Estimates, from a fitted model

# ML-estimated band gap [eV]
SiAg2S3: 2.77
EuGa₂Ge₄Ir₄: 0.29
KNdO₂: 5.07
Rb0.1Tl0.9BrO3: 4.13
Al0.9In0.1As0.77Sb0.23: 1.74
Na₂SnAs₂Se₆: 1.58
Co₁.₀₉Ni₁.₉₁V₂O₈: 1.97
Gd₀.₄Bi₀.₆BrO: 2.98
BaSrPd0.6Ge0.4O3: 1.93
CuHgS₂ (Pmc2₁, no. 26): 0.93
Gd₃Sb₅O₁₀.₈S₁.₂: 2.77
SnP₄H₂₈C₁₀Cl₄: 4.79
Al0.8Cu1.2O3: 1.59
K₄SnS₄: 2.87
Ga₀.₉₂In₀.₀₈P: 2.24
NiS₀.₈₂F₀.₁₈: 0.94
CaCd₂N₂: 1.23
CuZnH₂.₉Ag₀.₁ClO₃: 2.98
CsNbS₂O₇: 3.80
In₀.₁₇Ga₀.₈₃N: 2.72
GeBiTe₃: 0.15
Zn(CdSb)₂ (P3̄m1, no. 164): 0.27
ScAg₂I₅: 2.33
RbCdInSe₃: 2.23